Surrogate-model predictions

## P4/mmm MnPt(101)/Fdd2 PdF<sub>4</sub>(010) stack
estimated r2SCAN+rVV10 results
remark: this method failed a lab check: work of separation
ideal work of separation: 4.2 J/m²